# Neural-network predictions for known or invented materials

| Compound | Space group | Case | Functional | Remark | Transition level above valence band (0/-1) [eV] |
|---|---|---|---|---|---|
| triclinic Ca₈O₇S | #2 | N_S center | ML-r2SCAN+rVV10 with HSE06 band edges | further charges may be stable | 2.1 |
| trigonal GaScTeO₆ | #163 | Mg_Ga center | ML-r2SCAN with HSE06 band edges | further charges may be stable | 1.1 |
| Cu2CdSiTe4 | I-42m | N on Te's site | ML-DD-RSH-CAM | further charges may be stable | 0.0 |
| orthorhombic InScTe₃ | #36 | N_Te center | ML-DFT-HSE06 | further charges may be stable | 0.0 |
| monoclinic Na₅SbO₅ | #15 | V_Sb center | ML-DFT-HSE06 | further charges may be stable | 1.9 |
| TlCdAlF6 | Imma | Cr on Al's site | ML-r2SCAN with HSE06 band edges | further charges may be stable | 5.2 |
| tetragonal ordered Ba₀.₅Sr₀.₅AgTeF | #99 | K_Ba center | ML-DFT-HSE06 | further charges may be stable | 0.0 |
| monoclinic bismuth(III) phosphate | #11 | C_Bi center | ML-r2SCAN with HSE06 band edges | further charges may be stable | 2.6 |
| Cu2ZnGeS4 | Pmn21 | Ir on Zn's site | ML-DD-RSH-CAM | further charges may be stable | 2.1 |
| monoclinic Pt₃Ir₂P₁₀ | #7 | substitutional vanadium on the iridium site | ML-r2SCAN with HSE06 band edges | further charges may be stable | 0.6 |
| tetragonal PdLiNaF₆ | #102 | Pd_F center | ML-r2SCAN with HSE06 band edges | further charges may be stable | 4.0 |
| hexagonal W₃Te₂Se₄ | #187 | Nb_W center | ML-r2SCAN+rVV10 with HSE06 band edges | further charges may be stable | 0.1 |